# Machine-learning estimates for materials that may not exist

Na5H7S4O18 (No. 2) | ML-r²SCAN | Debye velocity 2.97 km s⁻¹
Be3Zn3SbIr (No. 160) | ML-r²SCAN | Debye velocity 2.67 km s⁻¹
Cs2ZnCu(CN)6 (Fm-3m) | ML-r²SCAN | Debye velocity 1.88 km s⁻¹
Ca2Pd4ZnGa3 (No. 115) | ML-r²SCAN | Debye velocity 1.95 km s⁻¹
SrCr2VO6 (No. 36) | ML-r2SCAN+U | Debye velocity 4.01 km s⁻¹
Au4In2SnMg (No. 69) | ML-r²SCAN | Debye velocity 1.22 km s⁻¹
AgZr2S4 (P3m1) | ML-r2SCAN+rVV10 | Debye velocity 2.43 km s⁻¹
Hf2VC2 (C2/m) | ML-r²SCAN | Debye velocity 3.89 km s⁻¹
Ba2Sr2Al6PdPt (No. 194) | ML-r²SCAN | Debye velocity 2.67 km s⁻¹
Cr4In3GaCoCu3C4 (No. 123) | ML-r²SCAN | Debye velocity 3.67 km s⁻¹
Ge7Pd5Rh4Au (No. 123) | ML-r²SCAN | Debye velocity 2.33 km s⁻¹
Hf2SbBi (No. 194) | ML-r²SCAN | Debye velocity 2.33 km s⁻¹
SrHf3O6 (No. 71) | ML-r²SCAN | Debye velocity 3.43 km s⁻¹
Ta2Rh2Sn (P4/mbm) | ML-r²SCAN | Debye velocity 2.55 km s⁻¹
Zr2Sc2BiP (I4mm) | ML-r²SCAN | Debye velocity 3.00 km s⁻¹
Y5Pt (No. 194) | ML-r²SCAN | Debye velocity 2.31 km s⁻¹
La5Al7Ge6Pd3 (No. 140) | ML-r²SCAN | Debye velocity 3.15 km s⁻¹
IrZn2Sb (Cmc21) | ML-r²SCAN | Debye velocity 2.16 km s⁻¹
Y3In3PdSe8 (No. 166) | ML-r2SCAN+rVV10 | Debye velocity 2.37 km s⁻¹
Mg3Rh4Ge (P4/mmm) | ML-r²SCAN | Debye velocity 3.55 km s⁻¹
Sr2SnGeTe5 (No. 36) | ML-r2SCAN+rVV10 | Debye velocity 1.90 km s⁻¹
In6Sb7As (No. 227) | ML-r²SCAN | Debye velocity 2.00 km s⁻¹
LaNiCoAs2 (No. 119) | ML-r²SCAN | Debye velocity 2.85 km s⁻¹
Nb2VGa2 (No. 127) | ML-r²SCAN | Debye velocity 4.10 km s⁻¹